ML-r²SCAN+rVV10 with HSE06 band edges gives Cmc21 BaMgF4(010) on R-3 MgPSe3(0001) a valence band step from MgPSe₃ to BaMgF₄ of -3.5 eV.
ML-r2SCAN gives K4 O5 Re1 in I4 a shear modulus G of 19 GPa.
an ML model of a learned potential predicts that amorphous Ga₁₃Se₃₂Te₅₅ has a specific mass of 5.3 g/cm³.
ML-r2SCAN predicts that Ca5 Hf3 In1 Nb1 O25 Si5 in P1̄ has a valence-band hole effective mass of 7 m_e.
ML-r2SCAN predicts that La13 Sc3(011) in Amm2 has a work function Φ of 3.0 eV.
ML-r2SCAN predicts that Au7 Hf7 Mn1 Pt14 Ta5 in Cm has an estimated band gap of 0.0 eV.
ML-r2SCAN predicts that a neutral missing tin atom in In1 Sn2 in I4/mcm (Sn-rich chemical potentials) has an energy of formation of 0.3 eV.
ML-HSE06 + SOC predicts that Al0.1875Ga0.8125As/In0.25Al0.6875Ga0.0625As0.875P0.125 on GaAs(001) (remark: this method failed a lab check) has a conduction band step from Al₀.₁₈₇₅Ga₀.₈₁₂₅As to In₀.₂₅Al₀.₆₈₇₅Ga₀.₀₆₂₅As₀.₈₇₅P₀.₁₂₅ of 0.1 eV.